Surrogate-model predictions

At the ML-predicted r²SCAN+rVV10 level, P63mc MgTe(11-20) on F-43m GaP(110) shows a work of interfacial separation of 0.45 J/m2. At the ML-predicted r²SCAN+rVV10 level, niobium disilicide (10-11)/iron(110) shows a work of interfacial separation of 4.21 J/m2. At the ML-predicted r²SCAN+rVV10 level, Cu<sub>3</sub>Au(100)/Zr<sub>3</sub>AlN(021) shows a work of interfacial separation of 3.77 J/m2. At the ML-predicted r²SCAN+rVV10 level, CuAu(001)/hafnium nitride (100) shows a work of interfacial separation of 2.48 J/m2. According to ML-predicted r²SCAN+rVV10, AgMg(110) on PbO(001) (litharge structure) (remark: this method failed a lab check: a work of adhesion's change between two substrates) has a work of separation (WoS) of 0.46 J/m2. According to ML-predicted r²SCAN+rVV10, divanadium carbide (110)/calcium(111) has a work of interfacial separation of 2.37 J/m2. At the ML-predicted r²SCAN+rVV10 level, P-3m1 Sc2C(01-11) on P63/mmc WSe2(0001) (remark: this method failed a lab check: work of separation) shows a work of interfacial separation of 0.8 J/m2. According to ML-predicted r²SCAN+rVV10, Nb<sub>3</sub>Si(110)/indium(101) has a work of interfacial separation of 2.77 J/m2. At the ML-predicted r²SCAN+rVV10 level, BaNbO<sub>3</sub>(100)/YAg(100) shows a work of interfacial separation of 2.32 J/m2. At the ML-predicted r²SCAN+rVV10 level, erbium arsenide (100)/hafnium carbide (100) shows a work of interfacial separation of 1.17 J/m2. According to ML-predicted r²SCAN+rVV10, LiAlGe(110)/phosphorus pentoxide (100) has a work of interfacial separation of 0.44 J/m2. According to ML-predicted r²SCAN+rVV10, hafnium nitride (100)/titanium diselenide (0001) has a work of interfacial separation of 1.98 J/m2. At the ML-predicted r²SCAN+rVV10 level, P4/mbm Ta3B2(100) on Fd-3m Fe3O4(111) shows a work of interfacial separation of 3.94 J/m2. At the ML-predicted r²SCAN+rVV10 level, barium aluminate (0001)/zinc metatitanate (0001) shows a work of interfacial separation of 2.42 J/m2. According to ML-predicted r²SCAN+rVV10, molybdenum phosphide (10-10)/potassium tetrachloroplatinate (001) (remark: this method failed a lab check: work of separation) has a work of interfacial separation of 0.25 J/m2. According to ML-predicted r²SCAN+rVV10, nickel arsenide (10-10)/copper indium telluride (110) (remark: this method failed a lab check: work of separation) has a work of interfacial separation of 0.6 J/m2.